Estimates for ideal, clean interfaces

rhombohedral Ti8C5(01-12) on cubic YZn(111) by estimated r²SCAN+rVV10 → work of separation 2.54 J/m²
monoclinic lutetium niobate (010) on orthorhombic bismuth vanadate (010) by estimated r²SCAN+rVV10 → work of separation 1.62 J/m²
fluorite thorium dioxide (110) on tetragonal copper indium sulfide (110) by estimated r²SCAN+rVV10 → work of separation 1.21 J/m²
cubic LaMg2(100) on tetragonal bismuth oxyiodide (001) by estimated r²SCAN+rVV10 (remark: this method failed a lab check: work of separation) → work of separation 0.62 J/m²